calcium orthosilicate [Pc, monoclinic], carriers: electrons by ML-HSE06 with spin-orbit coupling where it matters, over all directions => electron band mass 0.5 m₀
K3Pu(BO3)2 [C2/m] by ML-r²SCAN => electron band mass 4 m₀
Mo4ZrNa4O16 [I41/a, tetragonal] by ML-r²SCAN => electron band mass 5 m₀
Ga3Al3K2Se14 [C2/m, monoclinic] by ML-r2SCAN+rVV10 => electron band mass 1.1 m₀
C4H8Br2ZnN8 [P21/c] by ML-r2SCAN+rVV10 => electron band mass 2.4 m₀
CdLi6I8 [Fm-3m, cubic] by ML-r²SCAN => electron band mass 0.5 m₀
GeBiSbF8 [P1, triclinic] by ML-r2SCAN+rVV10 => electron band mass 1.6 m₀
TaTiLaO6 [Pna21, orthorhombic] by ML-r²SCAN => electron band mass 2.2 m₀